Learned estimates of DFT results for possibly hypothetical materials

Compound, Functional, Remark, Young's modulus [GPa]
a-(SiO2)0.578(Al2O3)0.133(CaO)0.217(Y2O3)0.072, ML-r²SCAN+rVV10, a learned potential made the glass, 83